Estimates, from a fitted model

Columns: ML-estimated Debye temperature [kelvin]; ML-estimated Young's modulus [GPa]; ML-estimated bulk modulus [gigapascals]; ML-estimated ΔH_f [eV/atom]; ML-estimated melting point T_m [K]
TiAgTe2Pd9, 232 120 138 -0.36 1334
LuSn6Se6, 205 58 45.5 -0.65 1117
AgBi₂, 131 42 56 0.04 622
GdCu4Ga8, 340 140 102 -0.30 1039
Pt₇Zr₃, 275 210 207 -1.02 2173
As₄Ni₅, 345 140 133 -0.30 1187
Cu₂GaMn, 300 110 108 -0.12 1181
NiPTe₂, 213 68 47.6 -0.21 895